# Values estimated by a neural network for materials that may not exist

Task: estimate the ML-r2SCAN with HSE06 band edges result for a PdCu/6H-SiC (0001) stack (remark: this method failed a lab check).
Answer: barrier height Φ_Bn 1.3 eV

Task: estimate the ML-r2SCAN result for non-crystalline Si-H-N (35 at.% H and 25 at.% N, balance Si, 2.289 g/cm3) (remark: a learned potential made the glass).
Answer: low-frequency dielectric constant 8

Task: estimate the ML-r2SCAN result for largely disordered LuZn on amorphous HfSiO4 with 4.5 O/nm² between them (remark: a learned potential made the glass).
Answer: W_sep (unrelaxed) 3.0 J/m²

Task: estimate the ML-HSE06+SOC result for a MgS/InAs1−xPx (x = 0.8125) heterostructure, pseudomorphic on Ge(110) (remark: this method failed a lab check).
Answer: conduction band lineup (InAs0.1875P0.8125 measured from MgS) -0.8 eV

Task: estimate the ML-r2SCAN with hybrid band edges result for amorphous Zn0.9Hf0.1O1.1 on monolayer MoS2 (remark: a learned potential made the glass; this method failed a lab check).
Answer: conduction band lineup (Zn0.9Hf0.1O1.1 measured from MoS2) 0.8 eV

Task: estimate the ML-r2SCAN result for a crystalline Mo3NbN4 gate electrode on a-Al2O3 (remark: a learned potential made the glass; this method failed a lab check).
Answer: effective gate work function φ_m,eff 3.6 eV

Q: What does ML-r2SCANh give for I9Rb3Rh2 [P6_3/m]?
A: The formation enthalpy is -1.0 eV/atom.

Task: estimate the ML-r2SCAN result for a Co3Pt gate electrode on a-SiO2 (remark: a learned potential made the glass).
Answer: W_sep (unrelaxed) 0.8 J/m²

Q: What does ML-r2SCAN+rVV10 with HSE06 band edges give for an Ag (110)/ScPdSb (110) stack (remark: this method failed a lab check)?
A: The barrier height Φ_Bn is 0.5 eV.

Task: estimate the ML-r2SCAN+rVV10 with HSE06 band edges result for Ir(001) on YF3(111) (β-YF3 structure).
Answer: barrier height Φ_Bn 4.8 eV

Task: estimate the ML-r2SCAN result for the (221) surface of Co2MnSi [Cmcm].
Answer: γ_surf 2.3 J/m²

Q: What does ML-r2SCAN+rVV10 give for NaCl (110)/Au (111) (remark: this method failed a lab check)?
A: The W_sep is 0.6 J/m².